Surrogate-model predictions

We ran surrogate r²SCAN+rVV10 on hexagonal BeO (10-10) with a D03 LaMg3 (100) overlayer (remark: this method failed a lab check: work of separation) and found that its interfacial work of separation is 1 J/m².

We ran surrogate r²SCAN+rVV10 on cubic V3Si (111) with a WC-type MoP (0001) overlayer and found that its interfacial work of separation is 5.5 J/m².